These calculated values have been blurred a little, so none is exact

We ran approximate HSE06 hybrid DFT on F on O's site next to interstitial H in α-Al2O3 (R-3c) and found that its pair binding energy for (F_O-H_i)[0] formed from F_O[+] + H_i[-] (energy cost of separating the pair) is 0.77 eV.
When a complex of a substitutional Nb impurity at the Hf site and a substitutional Zr impurity at the Hf site in monoclinic HfO2 (P2_1/c, no. 14) is calculated with approximate HSE06 hybrid DFT, the pair binding energy for (Nb_Hf-Zr_Hf)[-] formed from Nb_Hf[-] + Zr_Hf[0] (energy cost of separating the pair) is 0.07 eV.